## bilayer ZnPSe3
ML-r2SCAN+rVV10 results
remark: this method failed a lab check
work of separation: 0.26 J/m²

## bilayer of ThSe2
ML-r2SCAN+rVV10 results
remark: this method failed a lab check
work of separation: 0.31 J/m²